# Surrogate-model predictions for materials that may not exist (not calculations)

With ML-DFT (r2SCAN), we obtain for an Al-for-B substitution ($\mathrm{Al_{B}}$) in boron nitride (space group P6$_{3}$/mmc) (remark: further charges may be stable) a (+/0) donor level above the valence band of 0.33 eV.
With ML-r2SCAN+rVV10, we obtain for ML MoSSe (S side down)/ZrC(100) an ideal work of separation (unrelaxed) of 0.64 J m⁻².
Calculations on Pt$_{4}$Pd$_{2}$N$_{3}$Cl$_{3}$ (space group P$\bar{4}$n2) with ML-DFT (r2SCAN) yield an effective mass of electrons of 1.23 m₀.
Calculations on Y2Pd5S5 (space group Pmmm) with ML-DFT (r2SCAN) yield a plasma energy ħω_p of 2.51 eV.
With ML-r2SCAN+rVV10, we obtain for bilayer Ca(OH)2(H2O) (remark: this method failed a lab check) a work of separation W$_{sep}$ of 0.580 J m⁻².
With ML-DFT (r2SCAN), we obtain for Ca$_{5}$Na$_{8}$O$_{10}$ (space group Cm) an estimated VBM–CBM gap of 3.02 eV.
With ML-DFT (r2SCAN), we obtain for the (010) surface plane of Li$_{3}$Mg$_{2}$Si (space group Fmmm) a work function Φ of 3.10 eV.
Calculations on Zr6RuN4 (space group Cmcm) with ML-r2SCAN, quasi-harmonic to first order yield a mean linear thermal expansion coefficient at 300 K from r2SCAN of 6.6 ppm/°C.
Calculations on In$_{0.3125}$Ga$_{0.6875}$As$_{0.25}$Sb$_{0.75}$/InGaSb (In fraction 0.5625), (001) orientation, at the in-plane lattice constant of GaAs$_{0.5}$Sb$_{0.5}$ with ML-HSE06 with spin–orbit coupling (remark: this method failed a lab check) yield a conduction band offset (In$_{0.5625}$Ga$_{0.4375}$Sb relative to In$_{0.3125}$Ga$_{0.6875}$As$_{0.25}$Sb$_{0.75}$) of 0.05 eV.
Calculations on ML Bi$_{2}$Te$_{3}$/ZrTe$_{2}$ with ML-r2SCAN+rVV10 yield an ideal work of separation (unrelaxed) of 0.25 J m⁻².
With ML-r2SCAN+rVV10, we obtain for Y4GaP2Se (space group P3) a plasma energy ħω_p of 2.40 eV.
Calculations on interstitial H ($\mathrm{H_{i}}$) in PdZnF$_{6}$ (space group R$\bar{3}$) (defect formation energy minimized over growth conditions) with ML-r2SCAN with HSE06 band edges (remark: further charges may be stable) yield a formation energy (E$_{F}$ = E$_{g}$/2) of 0.33 eV.
With an ML model of a dielectric-dependent hybrid with spin–orbit coupling, we obtain for PbTi$_{0.25}$Ge$_{0.75}$O$_{3}$/Ba$_{0.5}$Pb$_{0.5}$Sn$_{0.25}$Ti$_{0.75}$O$_{3}$, (001) orientation, at the in-plane lattice constant of LSAT (remark: this method failed a lab check) a valence band offset (PbTi$_{0.25}$Ge$_{0.75}$O$_{3}$ relative to Ba$_{0.5}$Pb$_{0.5}$Sn$_{0.25}$Ti$_{0.75}$O$_{3}$) of 0.04 eV.
Calculations on Fe$_{51}$N$_{49}$ glass (at.%, density 2.800 g/cm³) with ML-r2SCAN+rVV10 (remark: a learned potential made the glass) yield a formation energy E$_{f}$ of -0.04 eV atom⁻¹.
Calculations on the (001) surface plane of CuNa$_{3}$F$_{6}$ (space group P2$_{1}$/c) with ML-r2SCAN+U+rVV10 yield an E$_{surf}$ of 0.67 J m⁻².
With ML-DFT (r2SCAN), we obtain for glassy Fe$_{59}$Co$_{10}$B$_{31}$ (at.%) (remark: a learned potential made the glass; the modulus is about 15% above a fully relaxed glass's) a modulus of elasticity of 206 GPa.
Calculations on PdBa$_{3}$Se$_{4}$ (space group Pmmm) with ML-r2SCAN+rVV10 yield a plasma energy ħω_p of 1.44 eV.
With ML-r2SCAN+rVV10, we obtain for a film of hexagonal Ti$_{2}$GaC(0001) on rhombohedral La$_{4}$Ti$_{3}$O$_{12}$(10$\bar{1}$4) (remark: this method failed a lab check) a W$_{sep}$ of 2.43 J m⁻².
Calculations on Pt10Ge3 (space group P-3) with ML-DFT (r2SCAN) yield an estimated VBM–CBM gap of 0.00 eV.
With an ML model of a dielectric-dependent hybrid with spin–orbit coupling, we obtain for β-(In$_{0.125}$Ga$_{0.875}$)$_{2}$O$_{3}$/β-Al$_{0.75}$In$_{0.5}$Ga$_{0.75}$O$_{3}$, ($\bar{2}$01) orientation, at the in-plane lattice constant of β-In$_{0.25}$Ga$_{1.75}$O$_{3}$ (remark: this method failed a lab check) a conduction band offset (β-Al$_{0.75}$In$_{0.5}$Ga$_{0.75}$O$_{3}$ relative to β-In$_{0.25}$Ga$_{1.75}$O$_{3}$) of 0.31 eV.
With ML-DFT (r2SCAN), we obtain for Tl$_{2}$ZnTe$_{4}$ (space group C2/m) an electronic contribution to the dielectric constant from r2SCAN of 14.7.
Calculations on a film of MgB$_{2}$ on c-BN(110) with ML-r2SCAN with HSE06 band edges (remark: this method failed a lab check) yield an electron Schottky barrier of 2.59 eV.
With ML-DFT (r2SCAN), we obtain for the (021) surface of Al3Si2Ag6GeSe10 (space group C2/m) an E$_{surf}$ of 0.30 J m⁻².
With ML-HSE06 with spin–orbit coupling, we obtain for InP/AlAsP (P fraction 0.5), (001) orientation, at the in-plane lattice constant of InP (remark: this method failed a lab check) a conduction band offset (AlAs$_{0.5}$P$_{0.5}$ relative to InP) of 0.12 eV.
Calculations on Be$_{4}$CsAs$_{3}$ (space group P4/mmm) with ML-r2SCAN and r2SCAN+rVV10 yield a high-frequency relative permittivity of 7.95.
Calculations on Hf vacancy migration in Hf$_{4}$ScS$_{8}$ (space group R$\bar{3}$m) (path: the easiest) with ML-r2SCAN+rVV10 on a learned potential's paths yield an activation barrier for hopping of 1.90 eV.
Calculations on the dilute limit of Nb doping in face-centered cubic zinc with ML-DFT (r2SCAN) yield a solution energy relative to the elemental solute of 0.27 eV.
With an ML model of a dielectric-dependent hybrid with spin–orbit coupling, we obtain for β-Al$_{0.5}$In$_{0.25}$Ga$_{1.25}$O$_{3}$/β-Al$_{0.75}$In$_{0.25}$GaO$_{3}$, (010) orientation, at the in-plane lattice constant of β-Ga$_{2}$O$_{3}$ (remark: this method failed a lab check) a valence band offset (β-Al$_{0.5}$In$_{0.25}$Ga$_{1.25}$O$_{3}$ relative to β-Al$_{0.75}$In$_{0.25}$GaO$_{3}$) of 0.08 eV.
Calculations on P63/mmc Mg(10-11) on C2/m Sc2Si2O7(010) with ML-r2SCAN+rVV10 with HSE06 band edges (remark: this method failed a lab check) yield an electron Schottky barrier of 1.29 eV.
With ML-r2SCAN+rVV10 with HSE06 band edges, we obtain for hexagonal CdS(11$\bar{2}$0)/cubic Ge(110), fit 2 a valence band offset (CdS relative to Ge) of -1.98 eV.
Calculations on the H impurity in HCP Co at T = 650 K with ML-DFT (r2SCAN) yield a free energy of grain boundary segregation of -0.17 eV.
Calculations on Zn$_{3}$Na$_{2}$ (space group R$\bar{3}$m) with ML-DFT (r2SCAN) yield a ρ(300 K) of 19.1 μΩ-cm.